These calculated values have been blurred a little, so none is exact.

The approximate DFT (r2SCAN) upper-bound migration barrier for 2D percolation within the (1 0 0) plane for migration of the Cl$_{O}$–V$_{O}$ pair in β-Ga$_{2}$O$_{3}$ (q = +3) (remark: The guest and the vacancy have formal charges of one sign, so they may repel, and be kept together only by the definition) is 2.2 eV.
With approximate DFT (r2SCAN), the metastable ε(-2/-1) − E$_{v}$ for the yttrium–hydrogen complex (Y$_{Hf}$–H$_{i}$) in HfO$_{2}$ (Pca2$_{1}$) is 1.9 eV.
For the 2D heterostructure SnO/CH, approximate r²SCAN+rVV10 with HSE06 band edges gives the band offset CBM(SnO) − CBM(CH) as -1.32 eV.
Entry for the tellurium–vacancy complex (Te$_{As}$–V$_{As}$) in zinc blende GaAs (remark: the host may rearrange around Te_As–v_As(0); Te_As–v_As can rearrange into a lower defect): approximate hybrid DFT (HSE06) metastable donor ionization energy (0/+1) = about 1.41 eV.
Here the segregation energy E$_{seg}$ from the GaAs interior for Be in place of Ga or In at the interface of In0.25Ga0.75As on GaAs(001) (0.78×10¹⁴ per cm²) is given by approximate DFT (r2SCAN) as about -0.04 eV.
Approximate DFT (r2SCAN) ε(0/+1) − E$_{v}$ for the gold–fluorine complex (Au$_{Si}$–F$_{i}$) in diamond cubic Si (Fd$\bar{3}$m): about -0.27 eV.
The entry for the beryllium–vacancy complex (Be$_{Al}$–V$_{As}$) in cubic AlAs records the approximate hybrid DFT (HSE06) E$_{bind}$ for neutral defects (positive = bound) as 2.4 eV.
For the Zn$_{x}$Mg$_{1-x}$S (x = 0.625)/AlP interface, strained to AlP (110), the band offset VBM(Zn$_{0.625}$Mg$_{0.375}$S) − VBM(AlP) at the approximate HSE06 + spin-orbit coupling level of theory is -1.0 eV.
With the approximate DFT (r2SCAN) functional, the acceptor ionization energy (-1/0) for the hafnium–zirconium complex (Hf$_{Al}$–Zr$_{Al}$) in α-Al$_{2}$O$_{3}$ (R$\bar{3}$c) works out to 6.0 eV.
This section concerns the lanthanum–strontium complex (La$_{Hf}$–Sr$_{Hf}$) in polar orthorhombic HfO$_{2}$ (Pca2$_{1}$), whose ε(-3/-1) − E$_{v}$ in approximate hybrid DFT (HSE06) is 0.60 eV.
The band offset CBM(ZnSe) − CBM(YScO$_{3}$) that approximate r²SCAN+rVV10 with HSE06 band edges assigns to the cubic ZnSe(110)/orthorhombic perovskite YScO$_{3}$(001) heterojunction is about -2.69 eV.
For the aluminum–zirconium complex (Al$_{Hf}$–Zr$_{Hf}$) in monoclinic HfO$_{2}$, the E$_{bind}$ for neutral defects (positive = bound) at the approximate hybrid DFT (HSE06) level of theory is -0.22 eV.
Approximate r²SCAN (VASP, relaxed, force limit: 0.01) puts the energy change on segregation from the bulk for the in-film Se-on-Si substitution with 5 Ti and 2 Si neighbours at the a-Ti$_{0.50}$Si$_{0.50}$-on-Si contact (site 14, wide sample 6) at about -1.97 eV.
For the magnesium–hydrogen complex (Mg$_{Si}$–H$_{i}$) in α-quartz SiO$_{2}$ (P3$_{2}$21) (remark: Mg_Si–H_i(-3) is lower with its parts further apart; the host may rearrange around Mg_Si–H_i(-3); Mg_Si–H_i(-3) may not be converged), we find the approximate hybrid DFT (HSE06) E$_{bind}$ for n-type limit, E$_{F}$ = E$_{c}$ (positive = bound) to be -1.66 eV.
Result for anti-CdI2-type Ta$_{2}$C(01$\bar{1}$2) with a Cr(110) overlayer, approximate r²SCAN+rVV10 level, work of separation: about 4.00 J m-2.
